Si$_{0.89}$Y$_{0.11}$O$_{0.369}$N$_{1.051}$ glass | ML-r2SCAN with HSE06's shift (remark: a learned potential made the glass; this method failed a lab check) | estimated Tauc gap: 4.52 eV
59HfO$_{2}$-28.2Al$_{2}$O$_{3}$-12.8BaO glass (mol%) | ML-r2SCAN with HSE06's shift (remark: a learned potential made the glass; this method failed a lab check) | estimated Tauc gap: 5.71 eV
Si$_{0.65}$Al$_{0.19}$Zr$_{0.16}$O$_{1.248}$N$_{0.438}$ glass | ML-r2SCAN with HSE06's shift (remark: a learned potential made the glass; this method failed a lab check) | estimated Tauc gap: 4.26 eV
67.9TeO$_{2}$-19Nb$_{2}$O$_{5}$-13.1TiO$_{2}$ glass (mol%) | ML-r2SCAN with HSE06's shift (remark: a learned potential made the glass; this method failed a lab check) | estimated Tauc gap: 3.62 eV